Surrogate-model predictions

When Sc_Co + V_Co complex in hcp Co is calculated with surrogate r2SCAN, the migration energy is 1.1 eV.
We ran estimated r2SCAN on S migration by the interstitial mechanism in Y2O3 (Ia-3) (bixbyite, charge -2) and found that its kinetic barrier to long-range diffusion is 1.72 eV.
When Be(i), q = +2 in zinc-blende AlAs is calculated with ML-estimated HSE06, the hopping barrier for long-range diffusion is 0.71 eV.
When vacancy-mediated lutetium diffusion in Al2O3 (C2/m) (θ-phase, on Al's site, paired with a vacancy of Al, charge -3) is calculated with estimated r2SCAN, the activation energy for migration is 2.78 eV.
We ran estimated HSE06 on diffusing In interstitials carrying total charge +3 in BeO (wurtzite) and found that its kinetic barrier to long-range diffusion is 1.88 eV.
When mobile interstitial Co [+2] in ZnS (zinc-blende) is calculated with surrogate HSE06, the migration barrier is 0.54 eV.
We ran ML-predicted HSE06 on Mo on interstitial sites in the +2 charge state in GeO2 (α-quartz) and found that its energy barrier for diffusion (excluding formation) is 1.15 eV.
We ran ML-r2SCAN on Co migration by the interstitial mechanism in GaAs (F-43m) (zinc-blende, charge 0) and found that its activation energy for migration is 0.34 eV.